- Rh(001)/B2O3(01−11) (trigonal boria structure) interface: ML-r2SCAN+rVV10 (remark: this method failed a lab check) work of interfacial separation per unit area 0.59 J/m2
- Li(110) on PtCoO2(01−12) (delafossite structure): ML-r2SCAN+rVV10 (remark: this method failed a lab check) work of interfacial separation per unit area 2.94 J/m2
- TiN(001)/B-terminated VB2(0001) (aluminium diboride structure) interface: ML-r2SCAN+rVV10 (remark: this method failed a lab check) work of interfacial separation per unit area 2.42 J/m2
- Rh(001)/Nb-terminated Nb2AlC(0001) (211 MAX structure) interface: ML-r2SCAN+rVV10 (remark: this method failed a lab check) work of interfacial separation per unit area 6.33 J/m2
- Al(001)/NaF(001) (rock salt structure) interface: ML-r2SCAN+rVV10 (remark: this method failed a lab check) work of interfacial separation per unit area 0.28 J/m2
- Ir(111) on KCl(110) (rock salt structure): ML-r2SCAN+rVV10 (remark: this method failed a lab check) work of interfacial separation per unit area 0.52 J/m2
- Hf(0001) on Ta2O5(100) (B-type pentoxide structure): ML-r2SCAN+rVV10 (remark: this method failed a lab check) work of interfacial separation per unit area 2.95 J/m2
- Sn(100)/BiOCl(001) (matlockite structure) interface: ML-r2SCAN+rVV10 (remark: this method failed a lab check) work of interfacial separation per unit area 0.30 J/m2
- Tl(0001)/MgSiN2(100) (β-NaFeO2 structure) interface: ML-r2SCAN+rVV10 (remark: this method failed a lab check) work of interfacial separation per unit area 0.96 J/m2
- CuZn(110) on MgF2(100) (rutile structure): ML-r2SCAN+rVV10 (remark: this method failed a lab check) work of interfacial separation per unit area 0.27 J/m2
- Cu(111)/LaInO3(001) (orthorhombic perovskite structure) interface: ML-r2SCAN+rVV10 (remark: this method failed a lab check) work of interfacial separation per unit area 1.40 J/m2
- Sb(0001)/LiTaO3(10−10) (lithium niobate structure) interface: ML-r2SCAN+rVV10 (remark: this method failed a lab check) work of interfacial separation per unit area 0.29 J/m2
- Pt(001) on LiYF4(112) (scheelite structure): ML-r2SCAN+rVV10 (remark: this method failed a lab check) work of interfacial separation per unit area 0.52 J/m2
- Rh(001) on Sn-ended Zr2SnC(0001) (211 MAX structure): ML-r2SCAN+rVV10 (remark: this method failed a lab check) work of interfacial separation per unit area 4.35 J/m2
- Pd(001)/Ti-terminated Ti2SnC(0001) (211 MAX structure) interface: ML-r2SCAN+rVV10 (remark: this method failed a lab check) work of interfacial separation per unit area 5.77 J/m2
- Mo(110) on KBr(110) (rock salt structure): ML-r2SCAN+rVV10 (remark: this method failed a lab check) work of interfacial separation per unit area 0.58 J/m2
- RuAl(110) on TaN-ended TaN(11−21) (ε-TaN structure): ML-r2SCAN+rVV10 (remark: this method failed a lab check) work of interfacial separation per unit area 3.46 J/m2
- Co(0001)/Ta2C(01−11) (anti-CdI2 structure) interface: ML-r2SCAN+rVV10 (remark: this method failed a lab check) work of interfacial separation per unit area 4.12 J/m2
- CuPd(110)/TiSi-terminated Ti5Si3(0001) (Mn5Si3 structure) interface: ML-r2SCAN+rVV10 (remark: this method failed a lab check) work of interfacial separation per unit area 3.87 J/m2
- Pt3Sn(111) on Ga2O3(0001) (corundum structure): ML-r2SCAN+rVV10 (remark: this method failed a lab check) work of interfacial separation per unit area 1.35 J/m2
- Ga(010) on Ti-ended Ti5Si3(0001) (Mn5Si3 structure): ML-r2SCAN+rVV10 (remark: this method failed a lab check) work of interfacial separation per unit area 2.73 J/m2
- Hf(0001)/ZrC(001) (rock salt structure) interface: ML-r2SCAN+rVV10 (remark: this method failed a lab check) work of interfacial separation per unit area 3.22 J/m2
- Pt(001)/Ta-terminated Ta2B(001) (CuAl2 structure) interface: ML-r2SCAN+rVV10 (remark: this method failed a lab check) work of interfacial separation per unit area 6.30 J/m2
- Ni(001)/B-terminated TaB2(0001) (aluminium diboride structure) interface: ML-r2SCAN+rVV10 (remark: this method failed a lab check) work of interfacial separation per unit area 4.61 J/m2